Estimates, from a fitted model

For each compound: ML-estimated band gap [electron volts]; ML-estimated formation enthalpy [eV/atom]; ML-estimated thermal conductivity λ [W/m·K]; ML-estimated Debye θ [kelvin]; ML-estimated bulk modulus [GPa]
CuIn5O8 is 2.04 -1.74 7.2 400 165
Cu0.32Bi1.9P0.1Se3 is 0.70 -0.30 0.62 160 39.6
DyFO is 6.78 -4.22 5.1 400 143
Nd3PRu3O13 is 0.98 -2.51 2.43 420 148
InI0.61Br0.39O is 2.65 -1.40 2.28 180 31.9
Mo0.4W0.6S0.62Se1.38 is 1.68 -0.76 21.5 250 52
La2MnHfS6 is 1.46 -2.00 1.17 270 73
K1.96Tl0.04Pb3C3O9F2 is 4.31 -1.77 0.89 260 48.3
Zn0.38Hg0.62Se is 0.63 -0.45 0.90 180 56
Pt0.2Mn0.8O2 is 0.92 -1.60 12.4 580 207
Ga0.99In0.01I3O9 is 3.98 -0.67 1.39 250 36.4
Cs2ZrTe3 is 1.36 -1.23 0.67 120 14.8
BaLa2FeS4.96O0.04 is 0.99 -2.05 0.89 270 62
Cs(ReO2)2 is 0.54 -1.66 2.71 280 100
NaHo0.1Gd0.9S2 is 3.64 -2.06 2.24 290 46.7
Ag2PdF6 is 2.18 -1.32 1.15 190 36.2
Ag2Se4GeCd is 1.42 -0.35 0.55 180 49.5
NdBTeSe2 is 1.70 -1.05 1.11 180 35.3
Dy0.27VBi0.73O4 is 2.62 -2.26 1.51 330 88
Ti0.92Cr0.08S2 is 0.60 -1.40 4.22 330 46.9
BaK2As2S6 is 2.59 -1.03 0.90 190 18.6
LiEu0.96Ba0.04PS4 is 2.45 -1.34 1.36 260 32.6
hexagonal Li0.2Zn0.13Ge1.87Al0.8N3 (#186) is 3.64 -0.62 10.2 610 148
Zn1.9Be0.1NBr is 3.29 -0.69 3.31 300 74